V2GeN [P63/mmc] by ML-r2SCAN => bulk modulus B 170 GPa
Ca2In2B4Pd23 [P6/mmm, #191] by ML-r2SCAN => bulk modulus B 155 GPa
Nb2Fe3Sn2 [R3m, #160] by ML-r2SCAN => bulk modulus B 151 GPa
C14H16AuS6 [P4mm, #99] by ML-r2SCAN+rVV10 => bulk modulus B 13.4 GPa
Zr3AuC [Cmcm] by ML-r2SCAN => bulk modulus B 149 GPa
Y8Lu10Ge9N30 [I-4] by ML-r2SCAN => bulk modulus B 162 GPa
Cs6K9In10Te20 [P-1, #2] by ML-r2SCAN => bulk modulus B 14.1 GPa
Sc7NBr12 [P-62c, #190] by ML-r2SCAN+rVV10 => bulk modulus B 29.8 GPa
BaZrP2 [R-3m, #166] by ML-r2SCAN => bulk modulus B 76 GPa
Hf9Ge [P4/m] by ML-PBEsol => bulk modulus B 115 GPa
Y2Pt2In [C2/c, #15] by ML-r2SCAN => bulk modulus B 107 GPa
NaTlMg6S8 [Fm-3m, #225] by ML-r2SCAN => bulk modulus B 71 GPa